Surrogate-model predictions

- P6/mmm YSi2(11-20) on I4/mmm Ba2PbO4(112): surrogate r2SCAN+rVV10 (remark: this method failed a lab check: work of separation) separation work 2.42 J m⁻²